ML estimates for possibly hypothetical materials (not calculations).

Sr2TiPtAl4 (Amm2) by ML-r2SCAN → imaginary part of the interband dielectric function at 5 eV 5.97
Sc2AlCu3Pd4Pt (P-1) by ML-r2SCAN → imaginary part of the interband dielectric function at 5 eV 7.95
ZrSi3Ir2Pd5Au2 (I4/mmm) by ML-r2SCAN → imaginary part of the interband dielectric function at 5 eV 7.82
Sc9Zn4CoIr2Pd6 (P1) by ML-r2SCAN → imaginary part of the interband dielectric function at 5 eV 9.6
La7ScIn5Ga7Pd7 (P-6m2) by ML-r2SCAN → imaginary part of the interband dielectric function at 5 eV 7.86
Zr12PdCu3 (P4/mmm) by ML-r2SCAN → imaginary part of the interband dielectric function at 5 eV 8.44
Sc4GaS3 (R-3m) by ML-r2SCAN → imaginary part of the interband dielectric function at 5 eV 6.04
InMg8Cu4 (I4/mmm) by ML-r2SCAN → imaginary part of the interband dielectric function at 5 eV 2.11
Ge5NiZn4 (P21/c) by ML-r2SCAN → imaginary part of the interband dielectric function at 5 eV 7.77
TiNiRuAl (P4/mmm) by ML-r2SCAN → imaginary part of the interband dielectric function at 5 eV 10.1
HfB2N (R-3m) by ML-r2SCAN → imaginary part of the interband dielectric function at 5 eV 6.38
Pd6AgBi (P4/mmm) by ML-r2SCAN → imaginary part of the interband dielectric function at 5 eV 5.59
CaTiSbP (P-6m2) by ML-r2SCAN → imaginary part of the interband dielectric function at 5 eV 7.84
ZrTi4Zn (P4/mmm) by ML-r2SCAN → imaginary part of the interband dielectric function at 5 eV 7.04
Ca2Mg3Ti9 (C222) by ML-r2SCAN → imaginary part of the interband dielectric function at 5 eV 4.60
Y6P5S (C2/m) by ML-r2SCAN → imaginary part of the interband dielectric function at 5 eV 7.67